| compound | space group | functional | result |
|---|---|---|---|
| Mo3AuTi4 | I4/mmm | ML-r2SCAN meta-GGA | ωp 4.14 eV |
| Nb9Co15Ni7Rh5 | I4/mmm | ML-r2SCAN meta-GGA | ωp 2.42 eV |
| Ca6Zn8InAu6 intermetallic | Pmmm | ML-r2SCAN meta-GGA | ωp 4.65 eV |
| CsHfSc2Nb5SeO6 | Cmmm | ML-r2SCAN meta-GGA | ωp 2.91 eV |
| Ba2Fe6Pd2Au9 intermetallic | P-3 | ML-r2SCAN meta-GGA | ωp 3.16 eV |
| Mn2ScIrO6 | R3m | ML-r2SCAN meta-GGA | ωp 1.08 eV |
| Ba4Sr3Al2ZnRe | P4/mmm | ML-r2SCAN meta-GGA | ωp 2.14 eV |
| Ti4Re3Ni intermetallic | Im-3m | ML-r2SCAN, from the Fermi surface | average unscreened plasma frequency 5.21 eV |